Estimates, from a fitted model

Each compound, then its ML-estimated enthalpy of formation from the elements [eV/atom]
ZrCo3 -0.29
Ga2Sm4O9 -3.3
Ho2Cs3Cl9 -2.6
Zn6AlN5 -0.41
NiGe3 -0.15
Hf15Pr2Ge9B12 -0.8
F6Na2Co -2.4
SbSc6 -0.46